Estimated by a model fitted to DFT

| crystal | case | functional | association energy for Fermi energy at the valence band edge (positive = bound) [eV] |
|---|---|---|---|
| α-aluminium oxide | Ca substitutional on Al paired with a Be substitutional on Al | estimated HSE06 | 0.27 |